# Neural-network predictions (not first-principles results)

[ML-r²SCAN+rVV10] Si0.76N0.24 glass (2.633 g/cc) (remark: a learned potential made the glass): energy of formation from the elements = -0.23 eV atom⁻¹
[ML-r²SCAN+rVV10 with HSE06 band edges] R-3m RbHoSe2(10-14) on Cmce Y2TeO6(010) (remark: 4f levels left out): barrier height for holes going from the film to the substrate = 2.56 eV
[ML-DFT-PBEsol] (331) C15 SrRh2 surface: surface formation energy = 1.42 J m-2
[ML-DFT-r2SCAN] Al3GeS2 [P3m1]: K_0 = 32.6 GPa
[ML-DFT-r2SCAN] (11-20) Zn2AlO2N surface [P3m1]: surface formation energy = 1.68 J m-2
[ML-DFT-r2SCAN] Sr4PbO6 [R-3c]: K_0 = 90 GPa
[ML-DFT-HSE06] C16H28N2O4 [P-1]: estimated energy gap = 5.24 eV
[ML-DD-RSH-CAM] Zn4Te3Se [P-43m], Lu on Zn's site (remark: further charges may be stable): acceptor ionization energy (0/−) = 2.47 eV
[ML-DFT-r2SCAN] Ni with P in solid solution (400 K): GB segregation free energy = -1.08 eV
[ML-r²SCAN+rVV10] amorphous Si32In11Te57 (remark: a learned potential made the glass): modulus of elasticity in tension = 22.1 GPa
[an ML model of a dielectric-dependent hybrid+SOC] β-(Al0.75Ga0.25)2O3/β-(In0.25Ga0.75)2O3 interface on a (010) β-Al0.5In0.25Ga1.25O3 substrate (remark: this method failed a lab check): barrier height for holes going from the first layer to the second layer = -0.18 eV
[ML-DFT-r2SCAN] (001) Sr2CuCoC2 surface [P42/mnm]: surface formation energy = 0.83 J m-2
[ML-DFT-r2SCAN] CuAuIr [I4/mmm], neutral copper monovacancy (VCu), Cu-rich: defect formation enthalpy ΔH_f = 0.85 eV
[ML-DFT-r2SCAN] Zn3AlPS3 [Amm2]: ion-clamped dielectric constant (r²SCAN) = 5.85
[ML-r²SCAN+U+rVV10] Cs3NaTiHgBr9 [P-1] (remark: without LO-TO splitting): ω_max(Γ) = 249 1/cm
[ML-DFT-r2SCAN] dihafnium nitride [P-3m1], neutral nitrogen monovacancy (VN), N-rich: defect formation enthalpy ΔH_f = 3.99 eV
[ML-r²SCAN+rVV10] GeO2-SnO2-Ta2O5-ZnO glass (31 mol% SnO2, 20.7 mol% ZnO and 14.9 mol% Ta2O5, balance GeO2) (remark: a learned potential made the glass): energy of formation from the elements = -2.09 eV atom⁻¹
[ML-DFT-r2SCAN] AuGa on top of diamond(100): areal energy density of the interface = 4.13 J m-2
[ML-DFT-r2SCAN] Y3Cr5PtS11 [P2/m], at 300 K: phonon thermal conductivity of the isotopically pure crystal = 1.93 W/mK
[ML-DFT-r2SCAN] (010) vanadium(III) oxyfluoride surface [P-1], from the bulk band edges: VBM depth below vacuum = 5.22 eV
[ML-DFT-r2SCAN] Ca2BeGeF2 [Pca21] (remark: without LO-TO splitting): ω_max(Γ) = 568 1/cm
[ML-DFT-r2SCAN] Na2Zr(IO3)6 [R-3]: static k value = 15.0
[ML-DFT-r2SCAN] (0001) Al2CrHgTeS4 surface [R3]: work function φ = 4.98 eV
[ML-DFT-r2SCAN] SiC [P42/mnm], (100) surface: VBM depth below vacuum = 5.64 eV
[ML-HSE06+SOC] Si0.21875Ge0.78125/Si0.25Ge0.75 on Si0.5Ge0.5(001) (remark: this method failed a lab check): barrier height for holes going from the first layer to the second layer = 0.03 eV
[ML-DFT-r2SCAN] Sr2MgAl8ZnS16 [P-1] (remark: without LO-TO splitting): ω_max(Γ) = 532 1/cm
[ML-DFT-HSE06] Ba2AlGeP [P21/m]: estimated energy gap = 0.42 eV
[ML-DFT-HSE06] Zn2GeS4 [I-42m], neutral sulfur monovacancy (VS), S-rich: defect formation enthalpy ΔH_f = 2.28 eV
[ML-HSE06 on a learned potential's paths] Y3ScO6 [R-3], V_O migration, ion charge: -2, path: the easiest: diffusion barrier = 0.90 eV
[ML-r²SCAN+rVV10 with HSE06 band edges] P4/mbm RbAlF4(001) on P63/mmc MoS2(0001): barrier height for holes going from the film to the substrate = -2.07 eV
[ML-DFT-r2SCAN] SrIn2As2 [P21/m], (001) surface: surface formation energy = 0.56 J m-2
[ML-DFT-r2SCAN] BiCu on amorphous Al2O3 (remark: a learned potential made the glass): rigid work of separation = 0.17 J m-2